# Properties predicted by machine learning for materials that may not exist (not calculations)

ML-HSE06 with spin–orbit coupling run on InAsP (P fraction 0.125)/AlAsSb (Sb fraction 0.75) interface on In0.5Al0.5As(001) (remark: this method failed a lab check) finished: CBO (second layer relative to the first layer) = 1.00 eV
ML-HSE06 with spin–orbit coupling run on SiGe (Ge fraction 0.6875)/In0.125Al0.375Ga0.5As interface on Ge(110) (remark: this method failed a lab check) finished: CBO (second layer relative to the first layer) = 0.26 eV
ML-HSE06 with spin–orbit coupling run on GaAsP (P fraction 0.1875)/Al0.125Ga0.875As0.8125Sb0.1875 interface on GaAs(001) (remark: this method failed a lab check) finished: CBO (second layer relative to the first layer) = 0.00 eV
ML-HSE06 with spin–orbit coupling run on CdTe/ZnTe interface on CdTe(110) (remark: this method failed a lab check) finished: CBO (second layer relative to the first layer) = 0.18 eV
ML-HSE06 with spin–orbit coupling run on In0.5Ga0.5Sb/Al0.1875Ga0.8125Sb on InP(001) (remark: this method failed a lab check) finished: CBO (second layer relative to the first layer) = 0.30 eV
ML-HSE06 with spin–orbit coupling run on AlAsP (P fraction 0.5)/GaAs interface on Si(001) (remark: this method failed a lab check) finished: CBO (second layer relative to the first layer) = 0.35 eV
ML-HSE06 with spin–orbit coupling run on ZnSe/In0.75Ga0.25As0.3125P0.6875 interface on ZnSe(001) (remark: this method failed a lab check) finished: CBO (second layer relative to the first layer) = -0.37 eV
ML-HSE06 with spin–orbit coupling run on AlGaAs (Al fraction 0.9375)/In0.25Al0.75As0.4375Sb0.5625 interface on GaSb(001) (remark: this method failed a lab check) finished: CBO (second layer relative to the first layer) = 0.47 eV
ML-HSE06 with spin–orbit coupling run on Hg0.25Cd0.5625Mg0.1875Te/CdMgTe (Cd fraction 0.5) interface on CdTe(001) (remark: this method failed a lab check) finished: CBO (second layer relative to the first layer) = 0.65 eV
ML-HSE06 with spin–orbit coupling run on In0.25Al0.625Ga0.125Sb/InAlSb (In fraction 0.75) interface on In0.5Ga0.5Sb(001) (remark: this method failed a lab check) finished: CBO (second layer relative to the first layer) = -0.37 eV
ML-HSE06 with spin–orbit coupling run on In0.5625Al0.0625Ga0.375As/InGaP (In fraction 0.6875) interface on GaAs(001) (remark: this method failed a lab check) finished: CBO (second layer relative to the first layer) = 0.34 eV
ML-HSE06 with spin–orbit coupling run on In0.6875Al0.3125As0.125Sb0.875/InAlSb (In fraction 0.25) interface on InAs(001) (remark: this method failed a lab check) finished: CBO (second layer relative to the first layer) = 0.37 eV
ML-HSE06 with spin–orbit coupling run on CdMgSe (Cd fraction 0.5)/CdMgSe (Cd fraction 0.3125) interface on GaAs(001) (remark: this method failed a lab check) finished: CBO (second layer relative to the first layer) = 0.22 eV
ML-HSE06 with spin–orbit coupling run on ZnTe/Al0.8125Ga0.1875As0.4375Sb0.5625 interface on GaSb(001) (remark: this method failed a lab check) finished: CBO (second layer relative to the first layer) = -0.33 eV
ML-HSE06 with spin–orbit coupling run on In0.6875Al0.3125As0.75P0.25/InAsP (P fraction 0.8125) interface on Zn0.03Cd0.97S(001) (remark: this method failed a lab check) finished: CBO (second layer relative to the first layer) = -0.17 eV
ML-HSE06 with spin–orbit coupling run on In0.3125Ga0.6875P/MgSe0.8125Te0.1875 on InP(110) (remark: this method failed a lab check) finished: CBO (second layer relative to the first layer) = 0.77 eV
ML-HSE06 with spin–orbit coupling run on Si0.125Ge0.875/Si0.28125Ge0.71875 on Ge(110) (remark: this method failed a lab check) finished: CBO (second layer relative to the first layer) = -0.02 eV
ML-HSE06 with spin–orbit coupling run on InAlSb (In fraction 0.0625)/InAlP (In fraction 0.1875) interface on InAs(110) (remark: this method failed a lab check) finished: CBO (second layer relative to the first layer) = -0.74 eV
ML-HSE06 with spin–orbit coupling run on Al0.8125Ga0.1875Sb/Al0.625Ga0.375Sb on In0.625Al0.375As(001) (remark: this method failed a lab check) finished: CBO (second layer relative to the first layer) = 0.03 eV
ML-HSE06 with spin–orbit coupling run on InP/In0.25Al0.75As on In0.5Al0.5As(001) (remark: this method failed a lab check) finished: CBO (second layer relative to the first layer) = 0.52 eV
ML-HSE06 with spin–orbit coupling run on CdTe/Zn0.1875Cd0.25Mg0.5625Te interface on MgTe(001) (remark: this method failed a lab check) finished: CBO (second layer relative to the first layer) = 0.60 eV
ML-HSE06 with spin–orbit coupling run on Si/In0.5625Al0.4375P on GaAs(110) (remark: this method failed a lab check) finished: CBO (second layer relative to the first layer) = 0.49 eV
ML-HSE06 with spin–orbit coupling run on AlP/AlGaAs (Al fraction 0.8125) interface on AlAs0.5P0.5(001) (remark: this method failed a lab check) finished: CBO (second layer relative to the first layer) = 0.41 eV
ML-HSE06 with spin–orbit coupling run on GaAs/In0.1875Al0.8125As0.75Sb0.25 interface on Al0.5625Ga0.4375As(001) (remark: this method failed a lab check) finished: CBO (second layer relative to the first layer) = 0.09 eV